{"compound": "Na₂SnN₆H₁₂", "space_group": "R3̄", "method": "ML-r2SCAN", "optical permittivity ε_opt": 2.69}